Output of a DFT surrogate for known or invented materials.

1. Ni₂Co intermetallic [I4/mmm, #139]: ML-r2SCAN vibrational free energy at 600 K -110 meV atom⁻¹
2. Sr₂InGaS₅ (strontium indium gallium sulfide) [Cmc2₁, #36]: ML-r2SCAN vibrational free energy at 600 K -151 meV atom⁻¹
3. Ba₃Ta₄Al₂O₁₆ (barium tantalum aluminum oxide) [C2/c, #15]: ML-r2SCAN vibrational free energy at 600 K -53 meV atom⁻¹
4. F4 O2 Tl2 U1 [C2/m, #12]: ML-r2SCAN+U vibrational free energy at 600 K -164 meV atom⁻¹